Estimates, from a fitted model

# ML-estimated band gap [eV]; ML-estimated room-temperature thermal conductivity [W/(m K)]; ML-estimated formation enthalpy [eV/atom]; ML-estimated atomic volume [Å³]
Ca2Sb2S3N2O5 = 2.87 1.7 -1.4 17.67
RbAs₅Se₈ = 1.56 0.80 -0.30 27.0
BaZrSi2.91C0.09O9 = 6.44 2.3 -3.3 14.18
Cs2HfAg2O4 = 3.04 0.9 -1.8 21.4
Ga₀.₁₆₃Cu₀.₈₈Ge₀.₁₇Sb₀.₆₅₂S₂ (I4̄2d) = 1.46 1.0 -0.40 21.0
MgZnSn₂As₄ = 0.88 3.8 -0.31 26.1
Pr0.1Nd0.9VO4 = 3.50 5.8 -3.2 14.45
ScSe₂Pt₄P₄ = 0.66 6.0 -0.8 17.10
Na₀.₃Ag₀.₇F = 3.50 1.0 -1.6 14.37
GaSb₀.₉₆As₀.₀₄ = 0.66 17 -0.22 28.3
Al₅GaS₉ = 3.69 2.0 -1.3 20.3
CaZrS₂.₈₇O₀.₁₃ = 2.17 1.6 -2.1 21.3
GaReBiO6 = 1.95 2.9 -1.7 12.51
MgTa₂NiS₇ = 0.84 1.8 -1.1 18.80
Ba₂BiAsSe₅ = 1.20 0.49 -1.2 30.2
K6Si2S6O = 3.80 0.9 -1.6 26.2
Sr₉Be₂Si₃I₁₀ = 1.47 0.65 -1.4 35.9
ZnCN₁.₂₅O₀.₇₅ = 4.35 2.4 -0.54 14.14
AgCl₂K = 4.27 0.9 -1.4 25.4
Cs₃Mn₅SbAs₆O₂₄ = 3.13 1.9 -1.8 15.53
DySIO₄ (P2₁/c) = 4.64 2.0 -2.3 18.46
Ba₃NdCeSe₆ (R3̄c) = 1.92 0.71 -2.3 31.1
Ge₀.₁Pb₀.₉S = 0.84 0.9 -0.48 26.1
K₀.₄Cs₀.₆Er₂S₇P = 2.91 0.8 -1.5 24.9